Estimates, from a fitted model

Each compound, then its ML-estimated highest phonon frequency [cm⁻¹]
Si0.9Ni0.1 [Fd-3m, no. 227] = 450
Ca6Mn5O16 = 740
SrEu3Co3B20 = 1000
CrH6Hf6O2N4 = 1300
Cl6GeRb2 = 340
InLuO3 = 630
AgI6K5 = 130
CoO3Sr2 = 590
BaSr3Al7H29 = 1700
Al0.44Ga0.56As = 370
Hg0.97Mg0.03 = 140
Y0.96Eu0.04H3O3 = 3600
NaGaS2 = 390
CrCuHS6Ir2 = 850
S3SeTi2 = 370
AgO4PrTi = 760